Machine-learning estimates, not calculations

At the ML-HSE06 level, one Ge atom in place of a host Ga atom directly beside substitutional N on the Ga site in wurtzite GaN shows a reaction energy gain for Ge_Ga(+1) + N_Ga(-1) → Ge_Ga–N_Ga(0) of 0.84 eV.
According to ML-HSE06, a H interstitial paired with interstitial K in low quartz (SiO2) (remark: shallow levels aren't counted) has a 0/-2 level relative to the VBM of 7.69 eV.